Estimates for ideal, clean interfaces

surrogate r2SCAN+rVV10 gives P-4m2 HgCdTe2(100) [zincblende (110)] on Fd-3m ZnGa2O4(110) a work of separation of 0.61 J/m². surrogate r2SCAN+rVV10 gives the hexagonal Cr₂AlC(0001)/orthorhombic Sr₂Si(001) interface (remark: this method failed a lab check: work of separation) a work of separation of 2.3 J/m². surrogate r2SCAN+rVV10 gives the β-ThCl₄(100)/hexagonal CaP(101̄0) interface a work of separation of 0.65 J/m². surrogate r2SCAN+rVV10 predicts that the MAX-phase Ti₂GaN(0001)/hexagonal TiB₂(0001) interface has a work of separation of 8.38 J/m². surrogate r2SCAN+rVV10 predicts that the rhombohedral NiS(022̄1)/tetragonal Ga₂AsP(100) [zincblende (110)] interface (remark: this method failed a lab check: work of separation) has a work of separation of 1.15 J/m². surrogate r2SCAN+rVV10 predicts that the hexagonal LiPd(101̄1)/monoclinic Y₂Si₂O₇(110) interface (remark: this method failed a lab check: work of separation) has a work of separation of 1.48 J/m². surrogate r2SCAN+rVV10 predicts that Fm-3m Co2FeAl(110) on Fm-3m Pt(111) has a work of separation of 4.74 J/m². surrogate r2SCAN+rVV10 predicts that the hexagonal Tm(0001)/cubic GaN(111)A interface (remark: this method failed a lab check: work of separation) has a work of separation of 3.99 J/m². surrogate r2SCAN+rVV10 predicts that the face-centered cubic Al(100)/face-centered cubic Au(111) interface has a work of separation of 2.72 J/m². surrogate r2SCAN+rVV10 predicts that the trigonal Mg₄Ta₂O₉(0001)/rhombohedral CaPtF₆(011̄2) interface has a work of separation of 0.9 J/m². surrogate r2SCAN+rVV10 gives the tetragonal Nb₂₁S₈(100)/cubic LaSn₃(100) interface a work of separation of 2.32 J/m². surrogate r2SCAN+rVV10 gives the antifluorite Ir₂P(111)/GaSe(0001) (P6₃/mmc) interface (remark: this method failed a lab check: work of separation) a work of separation of 1.14 J/m². surrogate r2SCAN+rVV10 predicts that the hexagonal LaCu₂(0001)/antifluorite Na₂O(111) interface (remark: this method failed a lab check: work of separation) has a work of separation of 0.77 J/m². surrogate r2SCAN+rVV10 gives I4/mmm WSi2(110) on Cmc21 Sr2Nb2O7(010) (remark: this method failed a lab check: work of separation) a work of separation of 1.06 J/m². surrogate r2SCAN+rVV10 gives the cubic perovskite RbGeI₃(110)/tetragonal AlInAs₂(100) [zincblende (110)] interface a work of separation of 0.32 J/m². surrogate r2SCAN+rVV10 gives C2/m Ni3Sn4(20-1) on Cmc21 ZrGeTe4(010) (remark: this method failed a lab check: work of separation) a work of separation of 0.64 J/m².